ML-DFT (r2SCAN) predicts that potassium arsenite (space group Cmcm, no. 63) has a high-frequency relative permittivity of 2.90.

ML-HSE06 + spin-orbit coupling gives the Al<sub>0.0625</sub>Ga<sub>0.9375</sub>As<sub>0.3125</sub>P<sub>0.6875</sub>/Al<sub>0.375</sub>Ga<sub>0.625</sub>As<sub>0.75</sub>P<sub>0.25</sub> heterojunction on GaAs(001) (remark: this method failed a lab check) a valence band lineup (first layer measured from the second layer) of 0.07 eV.

ML-r²SCAN+rVV10 with HSE06 band edges gives P6<sub>3</sub>/mmc V<sub>2</sub>AlC(0001)/Pmc2<sub>1</sub> AlGaN<sub>2</sub>(100) [wurtzite (11-20)] (remark: this method failed a lab check) a φ<sub>Bn</sub> of 1.47 eV.

ML-r²SCAN+D3 gives glassy Si<sub>27</sub>Ge<sub>21</sub>S<sub>29</sub>Se<sub>23</sub> (remark: a learned potential made the glass) an estimated band gap (tail states excluded) of 1.88 eV.

ML-r²SCAN+U and HSE06 predicts that CaZr2O4 (space group P21/m) has a static dielectric constant ε<sub>0</sub> of 18.3.

ML-r²SCAN+U and PBEsol+U gives ScNdO2F2 (space group C2/c) a high-frequency relative permittivity of 3.70.

ML-DFT (r2SCAN) gives a (001) slab of Cs<sub>2</sub>PtBa (space group Immm, no. 71) a workfunction of 1.86 eV.

ML-r²SCAN+rVV10 with HSE06 band edges predicts that Pnnm RuAs<sub>2</sub>(001)/I4/mmm Sr<sub>2</sub>TiO<sub>4</sub>(110) has a valence band lineup (film measured from the substrate) of 2.64 eV.

ML-DFT (r2SCAN) predicts that a crystalline MnW gate on amorphous HfO<sub>2</sub> (remark: a learned potential made the glass) has an unrelaxed work of separation of 3.08 J/m2.

ML-hybrid DFT (HSE06) gives MgGa2TcO6 (space group R3) a high-frequency relative permittivity of 4.38.

ML-DFT (r2SCAN) gives PdPt<sub>2</sub>Y<sub>2</sub> (space group Immm, no. 71) a plasma frequency of 4.15 eV.

ML-DFT (r2SCAN) predicts that ZrBeNa<sub>2</sub>Se<sub>4</sub> (space group Cm, no. 8) has a r2SCAN electronic dielectric constant of 6.80.

ML-r²SCAN+D4 predicts that AlGeSe (space group R-3m, no. 166) has an average LTC at room temperature excluding isotope scattering, from r2SCAN Boltzmann transport calculations of 23.7 W/(m·K).

ML-r²SCAN+rVV10 predicts that amorphous Zn40Sn38Ga22 oxide (remark: a learned potential made the glass) has an E of 115 GPa.

ML-DFT (r2SCAN) predicts that Zr2Ni8Sn3Pd13 (space group P2) has a K<sub>0</sub> of 178 GPa.

ML-DFT (r2SCAN) gives a dilute Zn impurity in indium (space group I4/mmm, no. 139) a solution energy relative to the elemental solute of 0.41 eV.